* Ba7Sn2Ta4O21 (space group R-3m): ML-DFT-HSE06 electronic permittivity 4.1
* monoclinic CaMnNb₇Cu₃Ge₂O₂₅ (space group #14): ML-DFT-HSE06 electronic permittivity 5.2